Estimates, from a fitted model

Columns: ML-estimated bulk modulus [GPa]; ML-estimated θ_D [K]; ML-estimated melting point [kelvin]
thulium orthotantalate: 170, 403, 2227
Pr3TmCBr8: 31, 173, 1139
cesium bismuth telluride (CsBiTe2): 26, 145, 1031
CuCl2O8: 18, 251, 417
barium yttrium oxide (BaYO3): 110, 383, 2239
orthorhombic Ir2GeO4 (Imma, orthorhombic): 240, 368, 1615
As2CO: 11, 176, 509
cubic bismuth palladium oxide (Bi2Pd2O7) (Fd-3m, cubic): 170, 374, 1325
Cs3N: 10, 86.5, 571
MnAsSe3: 33, 195, 912
BaCuSe2 (R-3m): 44, 209, 1269
CrSiSe3: 42, 262, 1204
trigonal Cs2FeKO8V2 (P-3, trigonal): 45, 287, 1215
trigonal Sb8S7 (P-3m1, trigonal): 35, 211, 884
Ta4Mn6NbRh3O23: 160, 411, 1763
MnH2Br0.08Cl1.92O: 24, 267, 659